La0.5Y0.5Sc0.25In0.75O3/BiIn0.75Sc0.25O3 interface, pseudomorphic on BiSc0.25In0.75O3(001) by an ML model of a dielectric-dependent hybrid + spin-orbit coupling (remark: this method failed a lab check) → Ev(La0.5Y0.5Sc0.25In0.75O3) - Ev(BiSc0.25In0.75O3) -0.71 eV
Mn2Al3Si in Fd-3m, Al_Si + Si_Al antisite pair, charge: 0 by ML-r²SCAN → formation energy of a pair of neighbouring anti-site defects 0.64 eV
solid solution of oxygen in ruthenium at a temperature of 900 K by ML-r²SCAN → grain boundary segregation free energy -1.40 eV
LaInSe3 in Pnma by ML-r2SCAN+rVV10 → estimated Eg 0.85 eV
C12H10Na2O6P2 in C2/c by ML-r2SCAN+rVV10 → effective mass (holes) 6.9 m0
Hg0.625Cd0.375S/Hg0.375Zn0.0625Mg0.5625Se on InAs(001) by ML-HSE06 + spin-orbit coupling (remark: this method failed a lab check) → Ev(Hg0.625Cd0.375S) - Ev(Hg0.375Zn0.0625Mg0.5625Se) 0.14 eV
Co2Ti4Al2N in P4/mmm by ML-r²SCAN → estimated Eg 0.00 eV
VCuAs in Pbca by ML-r²SCAN → free-carrier plasma frequency 1.48 eV
amorphous Te41Si31Mg28 oxide by ML-r2SCAN with HSE06's shift (remark: a learned potential made the glass; this method failed a lab check) → estimated Tauc band gap 4.03 eV
fcc Cu(110)/hexagonal CdS(11-20) interface by ML-r2SCAN+rVV10 with HSE06 band edges (remark: this method failed a lab check) → n-type SBH 0.23 eV
Ni2ZrSnO6 in R3 by ML-HSE → optical dielectric constant 4.34
Ni2NF in Fd-3m, point defect O_N by ML-r2SCAN with HSE06 band edges (remark: further charges may be stable) → charge-state transition level (0/+) referenced to the VBM 2.19 eV
Mg3ZnSe4 in P-43m, neutral Se vacancy, Se-rich by ML-r²SCAN → formation enthalpy 4.32 eV
Pd2Pt6B in Fm-3m by ML-HSE → estimated Eg 0.00 eV
monoclinic SrNb2O6(010)/cubic InP(110) heterostructure by ML-r2SCAN+rVV10 with HSE06 band edges → Ev(SrNb2O6) - Ev(InP) -2.87 eV
Cd2SnGeAs4 in I-4 by ML-r²SCAN → electronic contribution to the dielectric constant from r2SCAN 15.0